Calculated results with some random noise added

| Crystal | Space group | Case | Theory | Remark | Result |
|---|---|---|---|---|---|
| zircon-type HfSiO4 | - | one P atom in place of a host Si atom next to one F atom in place of a host O atom | approximate HSE06 | - | +2/0 ionization level above the VBM 3.65 eV |
| HfO2 | Pca21 | Mg on Hf's site next to Zr on Hf's site | approximate HSE06 | - | 0/-2 thermodynamic level (from VBM) 1.81 eV |
| 3C-SiC | - | vacancy on the carbon site paired with a hydrogen interstitial | approximate HSE06 | the atom fills the vacancy | position of the +3/+1 level above the VBM 1.04 eV |
| InGaZnO4 | P2/m | complex of N in place of one O atom and a vacancy on the Zn site, an ordered alloy | approximate HSE06 | the host may rearrange around N_O–v_Zn(+5); N_O–v_Zn(+5) may not be converged; N_O–v_Zn(+3) can rearrange into a lower defect; the host may rearrange around N_O–v_Zn(+3); N_O–v_Zn can rearrange into a lower defect | energy of the +5/+3 transition above the valence band top -0.05 eV |
| α-Al2O3 | - | Si on Al's site next to Y on Al's site | approximate HSE06 | - | ε(+1/-1) − E_V 6.87 eV |
| wurtzite GaN | - | nearest-neighbor pair of carbon substituting for gallium and aluminum on the gallium site | approximate HSE06 | at or just beyond a band edge in HSE06 | ε(+1/0) referenced to the valence band edge 3.33 eV |
| Hf0.5Zr0.5O2 in hafnia's polar orthorhombic form, with Hf and Zr in alternate (001) planes | - | nearest-neighbour configuration of the N_O substitutional defect and substitutional Mg on the Hf site | approximate HSE06 | the host may rearrange around Mg_Hf–N_O(0) | E(+2/0) − E_VBM 2.47 eV |
| zinc-blende InP | F-43m | complex of substitutional beryllium on the indium sublattice and phosphorus replacing an indium atom | approximate HSE06 | - | ε(+1/0) − E_V 0.87 eV |